These calculated values have been blurred a little, so none is exact

4H-SiC, Mg_Si-Mg_Si pair; approximate DFT-HSE06 (remark: Mg_Si–Mg_Si can rearrange into a lower defect); binding energy (positive if they attract) (Mg_Si(0) + Mg_Si(0) → Mg_Si–Mg_Si(0)) 0.03 eV
AlN, Y_Al-V_Al pair; approximate DFT-HSE06 (remark: Y_Al–v_Al can rearrange into a lower defect; v_Al can rearrange into a lower defect); binding energy (positive if they attract) (Y_Al(0) + v_Al(-3) → Y_Al–v_Al(-3)) 0.83 eV
beta-Ga2O3 in C2/m, Zn on Ga's site next to interstitial H; approximate DFT-HSE06; binding energy (positive if they attract) (Zn_Ga(-1) + H_i(+1) → Zn_Ga–H_i(0)) 0.5 eV
GaN, C_Ga-In_Ga pair; approximate DFT-HSE06; transition level above valence band (+2/+1) 0.21 eV
ZnO, Ga_Zn-V_Zn pair; approximate DFT-HSE06; binding energy (positive if they attract) (Ga_Zn(+1) + v_Zn(0) → Ga_Zn–v_Zn(+1)) 0.28 eV
diamond cubic Si in Fd-3m, Se on Si's site next to interstitial N; approximate DFT-HSE06; binding energy (positive if they attract) (between neutral defects) 1.65 eV
monoclinic HfO2 in P21/c, Mg on Hf's site next to N on O's site; approximate DFT-HSE06 (remark: the host may rearrange around N_O(+3)); binding energy (positive if they attract) (Mg_Hf(-2) + N_O(+3) → Mg_Hf–N_O(+1)) 3.2 eV
α-quartz SiO2, F_O-N_O pair; approximate DFT-HSE06; binding energy (positive if they attract) (Fermi level at the conduction band's bottom) -0.98 eV
bixbyite Y2O3, H diffusing interstitially, q = -1; approximate DFT-r2SCAN (remark: The lowest form's or the saddle's largest moves, in the smaller cell and then in HSE06, add up to over 0.8 Å, so HSE06's value is less sure); migration barrier (in all three dimensions) 1.7 eV
2H-MoS2 in P63/mmc, Se on S's site next to a vacancy of Mo; approximate DFT-HSE06; binding energy (positive if they attract) (between neutral defects) 0.4 eV
hexagonal La2O3, Ge_La-Zr_La pair; approximate DFT-HSE06 (remark: the host may rearrange around Ge_La–Zr_La(+3)); binding energy (positive if they attract) (Ge_La(+1) + Zr_La(+1) + h⁺ → Ge_La–Zr_La(+3)) 0.36 eV
HfSiO4 in I41/amd, S migration by the interstitial mechanism, zircon-type, charge +2; approximate DFT-HSE06; migration barrier (along [0 0 1]) 1.34 eV